ML-PBEsol+U predicts that Sr3CaMnTi3O12 (space group Pma2) has a total (electronic + ionic) dielectric constant of 123.
ML-HSE06 + spin-orbit coupling predicts that Hg0.4375Cd0.5625S/InAs0.625P0.375 on In0.875Al0.125P(001) (remark: this method failed a lab check) has a valence-band offset (Hg$_{0.4375}$Cd$_{0.5625}$S minus InAs$_{0.625}$P$_{0.375}$) of -0.91 eV.
ML-DFT (r2SCAN) gives MgNi$_2$O$_4$ (space group P1, triclinic) (at 300 kelvin) an isotopically pure lattice thermal conductivity of 14.2 W/mK.
ML-r²SCANh predicts that NaYGaSbO6 (space group Pc) (remark: without LO-TO splitting) has an ω$_{max}$(Γ) of 763 cm^-1.
ML-r²SCAN+rVV10 predicts that the gallium phosphide (110)/gold(110) interface, fit 3 (remark: this method failed a lab check) has a work of separation of 1.55 J/m².
ML-r²SCAN+rVV10 predicts that a (01$\bar{1}$)-oriented surface of Au$_3$Al(AsO$_2$)$_4$(AsO$_3$)$_{16}$ (space group P$\bar{1}$, triclinic) has a specific surface energy of 0.97 J/m².
ML-r²SCAN with HSE06 band edges predicts that O vacancy in Dy6Ti4O17 (space group P2/c) (in the growth that favours it most) (remark: further charges may be stable) has a formation energy for E$_F$ in the middle of the band gap of -1.59 eV.
ML-DFT (r2SCAN) gives the (010) surface of Ag2PbP2O7 (space group P-1) an ionization potential (IP) of 6.35 eV.